Surrogate-model predictions

formula & space group & case & functional & result \\
\hline
alpha-Al2O3 & R-3c & Hf on Al's site next to P on O's site & ML-predicted HSE06 & complex binding energy for total charge +4 -0.7 eV \\
monoclinic HfO2 & - & Ni interstitial beside a N atom occupying an O site & surrogate HSE06 & binding energy of the complex formed via N_O(-1) + Ni_i(-2) → N_O–Ni_i(-3) -0.04 eV \\
4H-SiC & - & 1NN complex of an interstitial Cu atom with the Si_C substitutional defect & ML-HSE06 & charge-neutral pair binding energy 0.53 eV \\
wurtzite AlN & P63mc & Zn on Al's site next to interstitial Mn & ML-predicted HSE06 & complex binding energy with E_F at the conduction band's bottom 0.34 eV \\